Machine-learning estimates, not calculations

| formula | method | remark | interface separation energy [J/m2] |
|---|---|---|---|
| Pm-3m VTc(111) on Pnnm NiSb2(010) | ML-r2SCAN+rVV10 | - | 3.29 |
| cubic TiW(100) [bcc (100)]/cubic TbHg(100) interface | ML-r2SCAN+rVV10 | - | 2.98 |
| Pm-3m HoRh(110) on P21/c MoO2(010) | ML-r2SCAN+rVV10 | - | 2.5 |
| Fm-3m PaAs(100) on C2/m CoGe(001) | ML-r2SCAN+rVV10 | - | 3.21 |
| bcc Ra(110)/L12 VIr3(100) interface | ML-r2SCAN+rVV10 | - | 2.48 |
| cubic K2Pt(110)/cubic Th3P4(110) interface | ML-r2SCAN+rVV10 | - | 1.33 |
| TiSi2(001) (Cmcm)/tetragonal GeO2(110) interface | ML-r2SCAN+rVV10 | this method failed a lab check: work of separation | 1.41 |
| P63/mcm Zr5Ge3(0001) on Fddd RuAl2(001) | ML-r2SCAN+rVV10 | this method failed a lab check: work of separation | 2.83 |